| crystal | theory | remark | electron Schottky barrier [eV] |
|---|---|---|---|
| ML WSi2N4 contacted by CoSi2(110) | ML-r²SCAN+rVV10 with HSE06 band edges | this method failed a lab check | 1.78 |
| La3Se4/Si(001) metal-semiconductor junction, with Ge segregated at the interface | ML-r²SCAN with HSE06 band edges | this method failed a lab check | 0.19 |